All results below come from a machine-learned surrogate that estimates what the named method would give; none is a calculation or measurement. Some random noise has been added.

Based on surrogate hybrid DFT (HSE06), the pairing energy (> 0 is attractive) for neutral pair from neutral constituents for a defect pair of Nb in an interstitial position and a Cl-for-As substitution in CuAu-I ordered InGaAs2 (ordered alloy) is estimated at about 0.4 eV.
The surrogate hybrid DFT (HSE06) functional places the binding energy Eb for neutral defects (energy cost of separating the pair) for a gold-for-boron substitution adjacent to nitrogen in an interstitial position in zinc-blende boron arsenide at 0.8 eV.
For a Te(O)-C(i) pair in hexagonal La2O3, we find the surrogate hybrid DFT (HSE06) binding energy (positive if they attract) (between neutral defects) to be 0.30 eV.
With the surrogate hybrid DFT (HSE06) functional, the Eb for neutral defects (> 0 is attractive) for the vacancy-strontium pair (V_N–Sr_Al) in aluminum nitride works out to 5.2 eV.
The table lists the surrogate hybrid DFT (HSE06) binding energy (positive if they attract) (between neutral defects) for a Te–Zn defect pair (Te(As)–Zn(Ga)) in zinc-blende gallium(III) arsenide (F-43m) as 2.0 eV.
With the surrogate hybrid DFT (HSE06) functional, the complex binding energy (energy released on pairing) for neutral defects for a pair made of substitutional Re on the Ga site and substitutional Li on the Zn site (Re_Ga–Li_Zn) in InGaZnO4 (P2/m, alloy in an ordered configuration) works out to 1.7 eV.
Our surrogate hybrid DFT (HSE06) estimate of the Eb for neutral pair from neutral constituents (positive if bound) for a pair made of vanadium substituting for Al and Au substituting for Al in AlAs is 1.8 eV.
Surrogate hybrid DFT (HSE06) puts the pairing energy for neutral defects (positive if bound) for a P substitutional on W adjacent to a Na interstitial in 2H-Se2W at about 1.14 eV.
For the pairing energy for neutral defects (isolated defects minus complex) for a pair made of palladium incorporated on the silicon sublattice and interstitial fluorine in quartz (SiO₂) (P3₂21), the surrogate hybrid DFT (HSE06) value is about 2.80 eV.
Result for the complex formed by an interstitial nickel atom and an interstitial carbon atom in GaN, surrogate hybrid DFT (HSE06) level, Eb for neutral pair from neutral constituents (energy cost of separating the pair): about 3.3 eV.
The surrogate hybrid DFT (HSE06) functional places the neutral-pair binding energy for an extra Cl atom on the monolayer captured by a vacant W site in monolayer WS<sub>2</sub> at -0.4 eV.
For a pair made of interstitial Zr and interstitial vanadium in rutile SnO2, the surrogate hybrid DFT (HSE06) E_b (energy cost of separating the pair) for neutral defects is about -0.4 eV.
For a system consisting of the Ag_i-Co_La complex in rhombohedral AlLaO3 (R-3c, no. 167), the surrogate hybrid DFT (HSE06) complex binding energy for neutral pair from neutral constituents (> 0 is attractive) is 5.0 eV.
The surrogate hybrid DFT (HSE06) binding energy of the complex (neutral pair from neutral constituents, > 0 is attractive) for the boron-nickel pair (B_Ga–Ni_In) in CuAu-I ordered In0.5Ga0.5As (ordered alloy structure) is 0.1 eV.
If you need the E_bind (neutral defects, > 0 is attractive) for a defect pair of a Cl interstitial defect and a substitutional F impurity at the S site in tungstenite (WS2) (P63/mmc), surrogate hybrid DFT (HSE06) gives 2.70 eV.
For Y on Ga's site next to interstitial Fe in zinc-blende GaP (F-43m), the surrogate hybrid DFT (HSE06) complex binding energy (energy released on pairing) for neutral pair from neutral constituents is 0.37 eV.
At the surrogate hybrid DFT (HSE06) level, the binding energy (positive if they attract) (between neutral defects) for a vacancy of Si next to interstitial Pt in 4H-SiC (P63mc) is 9.6 eV.
Property: E_b (isolated defects minus complex) for neutral pair from neutral constituents; system: the antimony–phosphorus complex (Sb_N–P_N) in beta-Si3N4; surrogate hybrid DFT (HSE06) value: 0.4 eV.
